Surrogate-model predictions for possibly hypothetical materials:

Task: estimate the ML-RPBE result for the (110) facet of monoclinic titanium nitride (Ti₉N) [C2/m].
Answer: adsorption energy of atomic nitrogen at the GGA-RPBE level -3.01 eV

Task: estimate the ML model of the study of a defect (r2SCAN, against HSE06's band edges, with one trapped carrier's self-interaction removed) result for a nitrogen-for-selenium substitution (NSe) in monoclinic zinc aluminum selenide (Zn₂Al₂Se₅) [P2₁] (remark: further charges may be stable).
Answer: defect formation energy E_f (E_F at midgap, most favorable chemical potentials) 1.57 eV

Q: What does ML-r2SCAN+U give for monoclinic AsPd₂Au₅O₁₂ [Cm]?
A: The B_0 is 99 GPa.

Q: What does ML-r2SCAN+rVV10 with HSE06 band edges give for an aluminum-on-indium antisite (AlIn) in monoclinic indium aluminum antimonide (InAl₂Sb₃) [Cc] (optimal growth conditions for forming the defect) (remark: further charges may be stable)?
A: The ΔH_f (E_F = E_VBM + E_g/2) is -0.02 eV.

Task: estimate the ML-r2SCAN meta-GGA result for monoclinic magnesium rhodium hydride (Mg₂RhH₅) [P2₁/m].
Answer: hole mass 0.66 mₑ

Q: What does ML-r2SCAN meta-GGA give for the (0001) facet of rhombohedral palladium boride (Pd₇B) [R-3m]?
A: The ΔE_O* (r2SCAN) is 0.81 eV.

Task: estimate the ML-r2SCAN meta-GGA result for amorphous B78Al22 oxynitride with 28% N (remark: a learned potential made the glass).
Answer: ε(0) 4.95

Q: What does ML-r2SCAN+U give for monoclinic MgCrP₂O₇ [P2₁/c]?
A: The hole mass is 26.8 mₑ.